Estimates, from a fitted model

# ML-estimated band gap [electron-volts]; ML-estimated energy of formation [eV atom⁻¹]
Na2Sc2SnS6: 2.07 -1.54
KY2Ti2P2O5: 1.32 -2.80
Sr2NdNbGe3S12: 2.30 -1.26
LiEuAsO0.75S2.25: 1.72 -1.59
Ag1.93Co0.882Ni0.098Si1.03Se4: 1.50 -0.35
Ba3B1.79Sb0.21S6: 2.96 -1.62
Si3PdC3: 1.67 -0.25
As0.9P0.1: 0.59 0.00
KIn2PbBrO4: 3.06 -1.67
CsNiPSe4: 1.31 -0.59
V4Cu9Br2O18: 1.71 -1.47
CaIn1.92Fe0.08O4: 3.55 -2.33
BiTeF: 0.70 -1.13
Cs3Bi0.2Sb1.8Cl9: 2.87 -1.59
CeSeO: 1.57 -2.92
TmV2LaO8: 3.44 -3.17